{"formula": "B(OH)3", "sg": "R-3", "case": "(02-21) surface", "xc": "ML-r²SCAN", "ionization energy [eV]": 7.09}
{"formula": "Li3TaS4", "sg": "P2/c", "case": "(010) surface", "xc": "ML-r²SCAN", "ionization energy [eV]": 6.10}